Rough figures, taken from calculations and perturbed at random

crystal; symmetry; case; functional; binding energy Eb (energy released on pairing) for n-type limit, EF = Ec [eV]
wurtzite GaN; P63mc; Si on Ga's site next to Zn on Ga's site; approximate HSE; 0.78